ML-r2SCAN+rVV10 with HSE06 band edges predicts that the GeS2(001)/Si(111) heterojunction, fit 3 has a barrier height for holes going from GeS2 to Si of -1.38 eV.

ML-r2SCAN+rVV10 with HSE06 band edges gives the MgF2(110)/KBr(100) heterojunction a barrier height for holes going from MgF2 to KBr of -3.77 eV.

ML-r2SCAN+rVV10 with HSE06 band edges gives the CaTiO3(010)/ScAuSn(110) heterojunction a barrier height for holes going from CaTiO3 to ScAuSn of -3.84 eV.

ML-r2SCAN+rVV10 with HSE06 band edges gives the SrF2(110)/TlInSe2(110) heterojunction a barrier height for holes going from SrF2 to TlInSe2 of -4.76 eV.

ML-r2SCAN+rVV10 with HSE06 band edges gives the ferroelectric orthorhombic HfO2(110)/CaMg2Bi2(0001) heterojunction a barrier height for holes going from HfO2 to CaMg2Bi2 of -4.98 eV.

ML-r2SCAN+rVV10 with HSE06 band edges predicts that the Mg2Ge(110)/Tm2O2S(0001) heterojunction (remark: 4f levels left out) has a barrier height for holes going from Mg2Ge to Tm2O2S of 2.99 eV.

ML-r2SCAN+rVV10 with HSE06 band edges gives the MgI2(0001)/tetragonal BaTiO3(100) heterojunction a barrier height for holes going from MgI2 to BaTiO3 of 0.43 eV.

ML-r2SCAN+rVV10 with HSE06 band edges gives the Ag2O3(010)/rhombohedral LaAlO3(0001) heterojunction a barrier height for holes going from Ag2O3 to LaAlO3 of 0.04 eV.

ML-r2SCAN+rVV10 with HSE06 band edges predicts that the ilmenite-type CaSnO3(0001)/RbLuS2(0001) heterojunction has a barrier height for holes going from CaSnO3 to RbLuS2 of -2.10 eV.

ML-r2SCAN+rVV10 with HSE06 band edges predicts that the B(10-11)/hexagonal MoS2(0001) heterojunction has a barrier height for holes going from B to MoS2 of 0.33 eV.

ML-r2SCAN+rVV10 with HSE06 band edges gives the TeO2(100)/rhombohedral Ga2O3(01-12) heterojunction a barrier height for holes going from TeO2 to Ga2O3 of 1.00 eV.

ML-r2SCAN+rVV10 with HSE06 band edges predicts that the MgS(100)/CuRhO2(10-14) heterojunction has a barrier height for holes going from MgS to CuRhO2 of -0.66 eV.

ML-r2SCAN+rVV10 with HSE06 band edges gives the YNiSb(110)/AlGaAs2(112) [zincblende (110)] heterojunction, fit 2 a barrier height for holes going from YNiSb to AlGaAs2 of 0.67 eV.

ML-r2SCAN+rVV10 with HSE06 band edges predicts that the AgYTe2(100)/TlCl(110) heterojunction has a barrier height for holes going from AgYTe2 to TlCl of 1.11 eV.

ML-r2SCAN+rVV10 with HSE06 band edges predicts that the PbSe(111)/BaSnO3(100) heterojunction has a barrier height for holes going from PbSe to BaSnO3 of 2.55 eV.

ML-r2SCAN+rVV10 with HSE06 band edges predicts that the Ag3PS4(010)/GaS(0001) heterojunction has a barrier height for holes going from Ag3PS4 to GaS of 0.12 eV.

ML-r2SCAN+rVV10 with HSE06 band edges predicts that Pnma CaSnO3(010) on P63/mmc WSe2(0001) has a barrier height for holes going from CaSnO3 to WSe2 of -1.78 eV.

ML-r2SCAN+rVV10 with HSE06 band edges gives the AgAlO2(10-10)/Bi12GeO20(110) heterojunction a barrier height for holes going from AgAlO2 to Bi12GeO20 of 0.01 eV.

ML-r2SCAN+rVV10 with HSE06 band edges predicts that the SnF3(110)/Ga4GeO8(001) heterojunction has a barrier height for holes going from SnF3 to Ga4GeO8 of 1.09 eV.

ML-r2SCAN+rVV10 with HSE06 band edges gives the SrTe(100)/C3N4(10-10) [P31c] heterojunction a barrier height for holes going from SrTe to C3N4 of 2.58 eV.

ML-r2SCAN+rVV10 with HSE06 band edges gives the BiOCl(001)/Ge(111) heterojunction a barrier height for holes going from BiOCl to Ge of -3.41 eV.

ML-r2SCAN+rVV10 with HSE06 band edges gives the HfS2(0001)/CaSe(100) heterojunction a barrier height for holes going from HfS2 to CaSe of -1.42 eV.

ML-r2SCAN+rVV10 with HSE06 band edges predicts that P42/mnm SnO2(100) on Pm-3m BaSnO3(110) has a barrier height for holes going from SnO2 to BaSnO3 of -0.12 eV.

ML-r2SCAN+rVV10 with HSE06 band edges gives the BaGeF6(11-20)/Ge(111) heterojunction a barrier height for holes going from BaGeF6 to Ge of -6.28 eV.